Machine-learning estimates, not calculations

Fm-3m Al(110) on Pna21 BiInO3(110) / ML-estimated r²SCAN+rVV10 (remark: this method failed a lab check: work of separation) / work of separation (WoS): 1.83 J/m^2
rhombohedral CuAlO₂(011̄2) covered by monoclinic ZrTe₃(001) / ML-estimated r²SCAN+rVV10 (remark: this method failed a lab check: work of separation) / work of separation (WoS): 0.43 J/m^2
hexagonal AlN(112̄0) covered by cubic Ba₃SnO(110) / ML-estimated r²SCAN+rVV10 (remark: this method failed a lab check: work of separation) / work of separation (WoS): 0.85 J/m^2
α-Pt₂Si(101) covered by tetragonal Zr₂Ni(211) / ML-estimated r²SCAN+rVV10 / work of separation (WoS): 4 J/m^2
rutile RuO₂(100) covered by monoclinic TaSb₂(001) / ML-estimated r²SCAN+rVV10 / work of separation (WoS): 3.76 J/m^2
orthorhombic ScGe₂(001) covered by bcc K(110) / ML-estimated r²SCAN+rVV10 / work of separation (WoS): 0.87 J/m^2